Wherever a method is named below, the value is a machine-learned estimate of what it would give, not a calculation or measurement. Some random noise has been added.

Property: pairing energy (isolated neutral defects minus neutral pair, positive if bound); system: Mn on the Si sublattice with a single Co interstitial as its nearest neighbour in SiC (P63mc); ML-estimated HSE06 value: 3.0 eV.
According to ML-estimated r2SCAN+rVV10, the relaxed film-substrate work of separation for Ir(001)/ZrSiO4(100) (zircon structure) with 4.2e14 F atoms per square centimetre between film and substrate (remark: this method failed a lab check: a work of adhesion's change between two substrates) equals about 1.4 J/m².
With ML-estimated HSE06, the complex binding energy (sum of the two neutral formation energies minus that of the neutral pair) for a defect pair in monolayer WSe2 with the Ta adatom next to an adsorbed F atom is 3.6 eV.
For a system consisting of Nb at a site normally held by Zn and the P_S substitutional defect on neighbouring sites in ZnS (F-43m), the ML-estimated HSE06 complex binding energy (sum of the two neutral formation energies minus that of the neutral pair) is about 4.0 eV.
Method: ML-estimated r2SCAN; property: relaxed film-substrate work of separation; structure: an interface holding 6.6 atoms/nm² of S between NiAl(110) and TiO2-ended SrTiO3(001) (cubic perovskite structure) (remark: not checked against measurements); value: about 0.2 J/m².
Using ML-estimated r2SCAN+rVV10, we find that the work of separation (relaxed separated slabs minus the joined interface, per unit area, with the impurity on its preferred side) for the Cd(0001)-on-HfO2(110) (polar orthorhombic hafnia structure) interface carrying 12.3 atoms/nm² of Zr (remark: this method failed a lab check: a work of adhesion's change between two substrates) is 2.59 J/m2.
For Ir(001) on Al2O3(100) (β-gallia structure) with B at an areal density of 6.1 nm^-2 where the two meet (remark: this method failed a lab check: a work of adhesion's change between two substrates), we find the ML-estimated r2SCAN+rVV10 relaxed film-substrate work of separation to be about 1.0 J/m².
System: one Ge atom in place of a host Si atom placed at the PdGa-on-Si(001) interface (remark: an idealized interface); functional: ML-estimated r2SCAN; dopant segregation energy: about -0.26 eV.
For a system consisting of zinc-blende CdTe with interstitial Sc sitting right next to the Ru_i defect, the ML-estimated HSE06 neutral-state binding energy is 2.4 eV.
The ML-estimated HSE06 value of the neutral-pair binding energy (positive when the pair is more stable than its separate neutral parts) for a defect pair in orthorhombic Si2N2O with a vacancy on the N sublattice next to As occupying one N site is about 1.5 eV.
Within ML-estimated HSE06, the defect binding energy (pair and separate parts all uncharged, positive means bound) for an extra Ag atom between lattice sites next to N occupying one O site in HfZrO4 (Pc) comes to 3.7 eV.
With ML-estimated HSE06, the binding energy (drop in energy from two distant neutral defects to one neutral pair) for the 1NN complex of the Cr_Sn substitutional defect with one Au atom in place of a host Sn atom in SnO2 is 1.0 eV.
For reference, the ML-estimated HSE06 pair binding energy for substitutional Ni on the Si site paired with S on the Ge sublattice at nearest-neighbour distance in SiGe (F-43m) (remark: all defects neutral) is 2.3 eV.
ML-estimated HSE06 puts the defect-pair binding energy for Y occupying one Si site immediately neighbouring the Ta-on-Ge substitution in SiGe (F-43m) (remark: all defects neutral) at about 3.4 eV.
We consider the Ni_i defect trapped by a cluster of three P substituted next to a vacancy in Ge (Fd-3m), for which the ML-estimated HSE06 interstitial trapping energy (energy before capture minus energy after, neutral charge states throughout) is 3.4 eV.
